Estimated by a model fitted to DFT

Formula  Case  Theory  Binding energy (positive if they attract) (Cr_i(+2) + F_i(-1) → Cr_i–F_i(+1)) [eV]
diamond (C)  chromium-fluorine pair (Crᵢ–Fᵢ)  surrogate HSE06 hybrid DFT  3.02